Estimates for ideal, clean interfaces

crystal; theory; remark; W_sep [J/m^2]
HfSiS (001)/NiMnSb (111); ML-predicted r2SCAN+rVV10; -; 1.34
ScSe (100)/LaS (100); ML-predicted r2SCAN+rVV10; -; 0.62
Hf₂Si (211)/FePt (001); ML-predicted r2SCAN+rVV10; -; 4.91
CrB₄ (101)/BaCu₂O₂ (001); ML-predicted r2SCAN+rVV10; this method failed a lab check: work of separation; 1.37
Pd₃Sn (100)/Ti₃AlN (110); ML-predicted r2SCAN+rVV10; -; 4.44
Ir₂P (111)/Ba₃Nb₂O₈ (0001); ML-predicted r2SCAN+rVV10; this method failed a lab check: work of separation; 0.44
CuAl (10-1)/Pa (101); ML-predicted r2SCAN+rVV10; -; 3.22
SrAg₅ (0001)/BeTe (110); ML-predicted r2SCAN+rVV10; this method failed a lab check: work of separation; 0.89